Estimates for ideal, clean interfaces

With surrogate r²SCAN+rVV10, we obtain for Pm-3m TmAu(111) on R-3m Bi3Se4(0001) a work of separation of 2.5 J/m².
With surrogate r²SCAN+rVV10, we obtain for the Ta-terminated ε-Fe2N-structured Ta2N(0001)/Co(0001) interface (remark: this method has passed no lab check, and failed one on pairs that react) a work of separation of 5.7 J/m².
Calculations on Fd-3m ScNi2(100) on Fm-3m BaSe(100) with surrogate r²SCAN+rVV10 (remark: this method failed a lab check: work of separation) yield a work of separation of 1.5 J/m².
Calculations on Hf3Ge2(100) [P4/mbm] covered by TaB(010) [Cmcm] with surrogate r²SCAN+rVV10 yield a work of separation of 4.7 J/m².
Calculations on Cmc21 WP2(010) on Pnma Sr2Si(001) with surrogate r²SCAN+rVV10 (remark: this method failed a lab check: work of separation) yield a work of separation of 1.7 J/m².
With surrogate r²SCAN+rVV10, we obtain for UO3(110) [Pm-3m] covered by GaAs(110) [F-43m] a work of separation of 1 J/m².
With surrogate r²SCAN+rVV10, we obtain for Si(111) [Fd-3m] covered by Ti3AlN(111) [Pm-3m] (remark: this method failed a lab check: work of separation) a work of separation of 3.3 J/m².
With surrogate r²SCAN+rVV10, we obtain for Pm-3m YZn(100) on Pnma YAlO3(001) (remark: this method failed a lab check: work of separation) a work of separation of 1.6 J/m².
Calculations on MoO2(010) [P21/c] covered by Cu(100) [Fm-3m] with surrogate r²SCAN+rVV10 yield a work of separation of 1.4 J/m².
With surrogate r²SCAN+rVV10, we obtain for Nb2C(100) [Pnma] covered by TaS2(0001) [P63/mmc] a work of separation of 2.5 J/m².
With surrogate r²SCAN+rVV10, we obtain for Pm-3n Nb3Ge(110) on Fd-3m Lu2Ti2O7(110) (remark: this method failed a lab check: work of separation) a work of separation of 1.8 J/m².
With surrogate r²SCAN+rVV10, we obtain for Pt2Ge(10-10) [P-62m] covered by La2BiO2(103) [I4/mmm] a work of separation of 1.7 J/m².
Calculations on IrO2(110) [P42/mnm] covered by Sc2C(01-11) [P-3m1] with surrogate r²SCAN+rVV10 yield a work of separation of 6.4 J/m².
Calculations on Cs2Se3(010) [Cmc21] covered by MgAl2O4(100) [Fd-3m] with surrogate r²SCAN+rVV10 yield a work of separation of 0.6 J/m².
With surrogate r²SCAN+rVV10, we obtain for BeF2(10-11) [P3121] covered by ErAuSn(110) [F-43m] a work of separation of 1.2 J/m².
With surrogate r²SCAN+rVV10, we obtain for Ce(001) on Sr-ended SrMoO3(001) (cubic perovskite structure) (remark: this method has passed no lab check, and failed one on pairs that react) a work of separation of 1.4 J/m².
With surrogate r²SCAN+rVV10, we obtain for BaCu2S2(100) [Pnma] covered by BaSnO3(100) [Pm-3m] a work of separation of 1.5 J/m².
With surrogate r²SCAN+rVV10, we obtain for AuSn4(010) [Ccce] covered by PtTe(0001) [R-3m] a work of separation of 0.5 J/m².
Calculations on LaZn(110) [Pm-3m] covered by Ti3AlN(110) [Pm-3m] with surrogate r²SCAN+rVV10 yield a work of separation of 2.7 J/m².
Calculations on Im-3m Fe(100) on Im-3m V(100) with surrogate r²SCAN+rVV10 yield a work of separation of 6.3 J/m².
Calculations on ThS2(001) [Pnma] covered by Nb3Te(111) [Pm-3n] with surrogate r²SCAN+rVV10 (remark: this method failed a lab check: work of separation) yield a work of separation of 2 J/m².
Calculations on BaSnO3(110) [Pm-3m] covered by Ta2B(001) [I4/mcm] with surrogate r²SCAN+rVV10 (remark: this method failed a lab check: work of separation) yield a work of separation of 3.7 J/m².
Calculations on Cu3Ge(100) [Pmmn] covered by NbGa3(001) [I4/mmm] with surrogate r²SCAN+rVV10 yield a work of separation of 2.6 J/m².
Calculations on Ba2ZnSb2(010) [Ibam] covered by Be(0001) [P63/mmc] with surrogate r²SCAN+rVV10 (remark: this method failed a lab check: work of separation) yield a work of separation of 0.9 J/m².